Estimated by a model fitted to DFT

Imma Zn2SnO4(001) [spinel (100)] on Pnma BaCeO3(010); ML-estimated r2SCAN+rVV10; work of separation: 1.85 J/m²